# Properties predicted by machine learning for possibly hypothetical materials

ML-r2SCAN run on Pb3Cu/a-ZrO2 (remark: a learned potential made the glass; this method failed a lab check) finished: effective work function = 4.16 eV
ML-r2SCAN run on crystalline Nb3SnN4/a-Al2O3 (remark: a learned potential made the glass; this method failed a lab check) finished: effective work function = 4.41 eV
ML-r2SCAN run on Ta3Ru/a-HfO2, interfacial oxygen 2 nm⁻² (remark: a learned potential made the glass; this method failed a lab check) finished: effective work function = 3.89 eV
ML-r2SCAN run on SrCd/a-HfO2 (remark: a learned potential made the glass; this method failed a lab check) finished: effective work function = 3.25 eV